Formula, Functional, Remark, Ideal work of separation (W_sep) [J m⁻²]
TiN(001) on Pb-ended PbTiO3(100) (tetragonal perovskite structure), ML-r2SCAN+rVV10, this method failed a lab check, 0.75
Ag(111)/rock salt-type VN(110) interface, ML-r2SCAN+rVV10, this method failed a lab check, 1.99
Tl(0001)/Co2Si-type Ni2Si(101) interface, ML-r2SCAN+rVV10, this method failed a lab check, 1.72
CoAl(110) on Si3N4(10−10) (α-silicon nitride structure), ML-r2SCAN+rVV10, this method failed a lab check, 2.42
Ag(111) on OsO2(110) (rutile structure), ML-r2SCAN+rVV10, this method failed a lab check, 1.47
Pd(001)/X2 oxyorthosilicate-type Y2SiO5(001) interface, ML-r2SCAN+rVV10, this method failed a lab check, 1.18
Ni(111)/C-terminated ζ-Fe2N-type W2C(110) interface, ML-r2SCAN+rVV10, this method failed a lab check, 3.71
Cu(001)/Sr-terminated orthorhombic perovskite-type SrHfO3(010) interface, ML-r2SCAN+rVV10, this method failed a lab check, 0.99
Pb(111)/lithium metasilicate-type Li2SiO3(100) interface, ML-r2SCAN+rVV10, this method failed a lab check, 0.30
V(110)/rock salt-type ZrC(110) interface, ML-r2SCAN+rVV10, this method failed a lab check, 5.18
Ir(111) on LiCl(110) (rock salt structure), ML-r2SCAN+rVV10, this method failed a lab check, 0.63
Bi(0001)/scheelite-type CaMoO4(112) interface, ML-r2SCAN+rVV10, this method failed a lab check, 0.32
Pt(001) on BaF2(110) (fluorite structure), ML-r2SCAN+rVV10, this method failed a lab check, 0.54
Li(110)/TiSi2(001) (C49 type) interface, ML-r2SCAN+rVV10, this method failed a lab check, 1.91
Sr(111)/B-terminated aluminium diboride-type TaB2(0001) interface, ML-r2SCAN+rVV10, this method failed a lab check, 2.76
Au(001)/Al-terminated aluminium diboride-type AlB2(0001) interface, ML-r2SCAN+rVV10, this method failed a lab check, 2.77
Pt(001) on SrF2(110) (fluorite structure), ML-r2SCAN+rVV10, this method failed a lab check, 0.58
Mg(0001)/Ta-terminated TaN(0001) (ε-TaN type) interface, ML-r2SCAN+rVV10, this method failed a lab check, 3.33
Os(0001)/C(0001) (graphite type) interface, ML-r2SCAN+rVV10, this method failed a lab check, 0.62
Co(0001) on BaO-ended BaSnO3(001) (cubic perovskite structure), ML-r2SCAN+rVV10, this method failed a lab check, 0.87
Cr(110)/rutile-type RuO2(100) interface, ML-r2SCAN+rVV10, this method failed a lab check, 4.37
Nb(110)/Si-terminated W5Si3-type W5Si3(110) interface, ML-r2SCAN+rVV10, this method failed a lab check, 4.20
Zn(0001)/orthorhombic perovskite-type LaScO3(010) interface, ML-r2SCAN+rVV10, this method failed a lab check, 1.25
La(001)/N-terminated TaN(11−21) (ε-TaN type) interface, ML-r2SCAN+rVV10, this method failed a lab check, 2.93
CuZn(110)/shcherbinaite-type V2O5(001) interface, ML-r2SCAN+rVV10, this method failed a lab check, 0.98
Rh(001)/rutile-type IrO2(110) interface, ML-r2SCAN+rVV10, this method failed a lab check, 2.88
TiAl(101)/TaN-terminated ε-Fe2N-type Ta2N(10−11) interface, ML-r2SCAN+rVV10, this method failed a lab check, 3.27
Sb(0001)/β-YF3-type YF3(010) interface, ML-r2SCAN+rVV10, this method failed a lab check, 0.21
Sb(0001)/fluorite-type SrF2(110) interface, ML-r2SCAN+rVV10, this method failed a lab check, 0.23
Re(0001)/zircon-type ZrSiO4(100) interface, ML-r2SCAN+rVV10, this method failed a lab check, 1.13
Cu3Au(111) on ZrO2(110) (polar orthorhombic hafnia structure), ML-r2SCAN+rVV10, this method failed a lab check, 1.25
Cu(111)/Pd-terminated delafossite-type PdCoO2(0001) interface, ML-r2SCAN+rVV10, this method failed a lab check, 4.15